Neural-network predictions for known or invented materials

When tetragonal PdLiFr$_2$F$_6$ (I4/mmm, No. 139) is calculated with ML-r2SCAN, the mean electron effective mass is 6.2 electron masses.
When tetragonal Ga$_2$SiSe (I$\bar{4}$2d, No. 122) is calculated with ML-r2SCAN, without spin-orbit coupling, over all directions, the mean electron effective mass is 0.276 electron masses.
We ran ML-r2SCAN+rVV10 on Sr10Mg5Se6S9 (P321) and found that its mean electron effective mass is 0.49 electron masses.
When triclinic TiNa$_4$O$_4$ (P$\bar{1}$, No. 2) is calculated with ML-r2SCAN, the mean electron effective mass is 0.56 electron masses.
We ran ML-r2SCAN+rVV10 on monoclinic Au$_3$Rb$_4$K$_8$Br$_3$O$_3$ (P2, No. 3) and found that its mean electron effective mass is 0.62 electron masses.
When trigonal GaSnIO$_6$ (P$\bar{3}$1c, No. 163) is calculated with ML-r2SCAN, the mean electron effective mass is 0.38 electron masses.
We ran ML-r2SCAN+U on Ba3AcMo2O9 (C2/m) and found that its mean electron effective mass is 1.92 electron masses.
We ran ML-r2SCAN+rVV10 on ErMo(CN)8·4H2O (P4/nmm) and found that its mean electron effective mass is 17.7 electron masses.
When rhombohedral MnRb$_4$F$_6$ (R$\bar{3}$c, No. 167) is calculated with ML-r2SCAN+U, the mean electron effective mass is 0.52 electron masses.
When tetragonal GaRbCl$_4$ (P4/mmm, No. 123) is calculated with ML-r2SCAN, the mean electron effective mass is 0.61 electron masses.
When orthorhombic BiAu$_2$Cs$_4$As (Amm2, No. 38) is calculated with ML-r2SCAN+rVV10, the mean electron effective mass is 0.41 electron masses.
When orthorhombic InCsH$_4$ (Pnma, No. 62) is calculated with ML-r2SCAN, the mean electron effective mass is 0.88 electron masses.